Machine-learning estimates, not calculations

Within estimated r²SCAN+rVV10, rhombohedral strontium nitride iodide (0001) grown on tetragonal tin(IV) fluoride (001) is found to have a work of separation of 0.19 J/m².

Within estimated r²SCAN+rVV10, I4/mmm Mn2Au(001) on Cmcm TaB(001) is found to have a work of separation of 4.34 J/m².

Within estimated r²SCAN+rVV10, tetragonal titanium diantimonide (110) grown on hexagonal tungsten diselenide (0001) (remark: this method failed a lab check: work of separation) is found to have a work of separation of 0.41 J/m².

the calcium tungstate (112)/potassium (110) interface was studied in estimated r²SCAN+rVV10 (remark: this method failed a lab check: a work of adhesion's change between two substrates), where its work of separation equals 0.64 J/m².

tetragonal tin (110) grown on titanium dioxide (100) (P4₂/mnm) was studied in estimated r²SCAN+rVV10 (remark: this method failed a lab check: work of separation), where its work of separation equals 0.52 J/m².

Within estimated r²SCAN+rVV10, full-Heusler Co₂FeAl (100) grown on tetragonal Th₂N₂Te (102) (remark: this method failed a lab check: work of separation) is found to have a work of separation of 1.64 J/m².

trigonal hafnium disulfide (0001) grown on cubic lithium bromide (110) was studied in estimated r²SCAN+rVV10, where its work of separation equals 0.19 J/m².

Within estimated r²SCAN+rVV10, tetragonal MnIr (110) grown on tetragonal CuBSe₂ (103) (remark: this method failed a lab check: work of separation) is found to have a work of separation of 2.11 J/m².

Within estimated r²SCAN+rVV10, orthorhombic Ru₅Si₃ (010) grown on trigonal tin diselenide (0001) (remark: this method failed a lab check: work of separation) is found to have a work of separation of 2.06 J/m².

Within estimated r²SCAN+rVV10, matlockite-type neodymium oxychloride (001) grown on tetragonal zinc silicon arsenide (110) is found to have a work of separation of 0.34 J/m².

Pnma Nb2C(100) on P63/mcm Sc5Ge3(0001) was studied in estimated r²SCAN+rVV10, where its work of separation equals 3.22 J/m².

orthorhombic hafnium monosilicide (110) grown on orthorhombic Ge₂ON₂ (100) was studied in estimated r²SCAN+rVV10 (remark: this method failed a lab check: work of separation), where its work of separation equals 2.66 J/m².